Estimated by a model fitted to DFT

## 4H-SiC [P63mc], substitutional Ti on the Si site next to In on the C sublattice
ML-HSE06 results
remark: shallow levels aren't counted
transition level above valence band (+1/0): 1.11 eV

## cubic Y2O3 [Ia-3], Mg on Y's site next to interstitial Be
estimated HSE06 results
neutral complex dissociation energy: 3.61 eV

## In0.5Ga0.5As, with In and Ga in alternate (001) planes (the real alloy is mostly random), Hf on In's site next to Mg on Ga's site
ML-predicted HSE06 results
pair binding energy (Hf_In(+1) + Mg_Ga(-1) → Hf_In–Mg_Ga(0)): 0.28 eV

## bulk 2H-WS2, Na in place of one W atom paired with a Ta_W substitution
ML-HSE06 results
charge-conserving binding energy for Na_W(-1) + Ta_W(-1) → Na_W–Ta_W(-2): -0.16 eV

## silicon, 0 state of interstitial N atoms
surrogate r2SCAN results
diffusion barrier: 0.95 eV

## orthorhombic Si2N2O, V_N-K_i complex
surrogate HSE06 results
remark: shallow levels aren't counted
0/-1 charge-state transition energy above the VBM: 5.2 eV

## β-Si3N4, O_N-K_i pair
ML-estimated HSE06 results
remark: shallow levels aren't counted
depth of the +2/0 level below the CBM: 2.87 eV

## rutile SnO2, nearest-neighbor pair of phosphorus in place of one oxygen atom and an In_Sn substitution
ML-estimated HSE06 results
remark: shallow levels aren't counted
ε(+2/0) − E_V: 2.12 eV

## β-Ga2O3, C on O's site next to Cu on Ga's site
ML-HSE06 results
stabilization energy of the pair in C_O(+4) + Cu_Ga(0) → C_O–Cu_Ga(+4): 3.96 eV

## wurtzite GaN, substitutional tungsten on the gallium sublattice beside aluminum substituting for gallium
ML-estimated HSE06 results
remark: shallow levels aren't counted
transition level for +2/+1 relative to the VBM: 1.87 eV

## HfO2 [Pca21], interstitially diffusing N in charge state -3, polar orthorhombic
surrogate r2SCAN results
migration energy: 1.3 eV

## wurtzite AlN, O_N substitutional defect paired with an interstitial Cl atom at nearest-neighbour distance
ML-estimated HSE06 results
binding energy (positive if they attract) (O_N(+1) + Cl_i(0) → O_N–Cl_i(+1)): 0.6 eV

## 2H-WSe2, nearest-neighbour pair of the V_W defect and Zn on the W sublattice
ML-predicted HSE06 results
binding energy (positive if they attract) (Fermi level at mid-gap): 1.02 eV

## zinc-blende ZnSe, phosphorus atom occupying a selenium site paired with a N_i interstitial
estimated HSE06 results
remark: shallow levels aren't counted
transition level for +1/0 relative to the VBM: 0.56 eV

## wurtzite ZnO, substitutional silver on the zinc sublattice paired with a chlorine atom at an interstitial site
ML-predicted HSE06 results
binding energy, neutral complex from neutral partners: 2.31 eV

## germanium, Li at an interstitial site as a nearest neighbour of interstitial Be
estimated HSE06 results
binding energy of the +1 complex: 0.51 eV